ML estimates (not simulated directly)

ML-r2SCAN meta-GGA run on Rh4TlCa2Ge3 (P-4m2) finished: opaque-surface solar absorptance α_sol = 39.3 %
ML-r2SCAN meta-GGA run on Yb3ScAs4 (Cmmm) finished: opaque-surface solar absorptance α_sol = 60.6 %
ML-r2SCAN meta-GGA run on Sc3Si4Zn (P4/mmm) finished: opaque-surface solar absorptance α_sol = 42.6 %
ML-r2SCAN meta-GGA run on IrPdZnIn (F-43m) finished: opaque-surface solar absorptance α_sol = 37.2 %
ML-r2SCAN meta-GGA run on RuNi3CuAl5Zr2 (R3m) finished: opaque-surface solar absorptance α_sol = 44.8 %
ML-r2SCAN+rVV10 run on Sr8As5Te (I-4) finished: opaque-surface solar absorptance α_sol = 73.8 %
ML-r2SCAN meta-GGA run on Te3RhAg (Cmcm) finished: opaque-surface solar absorptance α_sol = 47.9 %
ML-r2SCAN meta-GGA run on Ag2CuSbTe4 (I-42m) finished: opaque-surface solar absorptance α_sol = 63.4 %
ML-r2SCAN+rVV10 run on Ra3Sc3Ag3Ru2 (Cmm2) finished: opaque-surface solar absorptance α_sol = 45.5 %
ML-r2SCAN+rVV10 run on RhGe4 (P4/mmm) finished: opaque-surface solar absorptance α_sol = 36.7 %
ML-r2SCAN meta-GGA run on TeCoRu (Imma) finished: opaque-surface solar absorptance α_sol = 43.4 %
ML-r2SCAN meta-GGA run on W2V3Si3 (Ibam) finished: opaque-surface solar absorptance α_sol = 41.2 %
ML-r2SCAN meta-GGA run on W3InZn24Y10La2 (Pnma) finished: opaque-surface solar absorptance α_sol = 39.4 %
ML-r2SCAN meta-GGA run on Mo2V2MnTi4 (R-3m) finished: opaque-surface solar absorptance α_sol = 37.6 %
ML-r2SCAN meta-GGA run on Mg5ZnIn6 (Immm) finished: opaque-surface solar absorptance α_sol = 15.5 %
ML-r2SCAN meta-GGA run on Zn5RhAg4 (P4/mmm) finished: opaque-surface solar absorptance α_sol = 23.2 %